Rough figures, taken from calculations and perturbed at random

Calculations on W diffusing interstitially in 4H-carborundum (neutral charge state) with approximate HSE06 yield a migration barrier (within the (0 0 1) plane) of 3.05 eV.
Calculations on Ag diffusing interstitially in rutile germanium(IV) oxide (2+ charge state, unpaired electrons: 1) with approximate r²SCAN yield a migration barrier (along [0 0 1]) of 0.56 eV.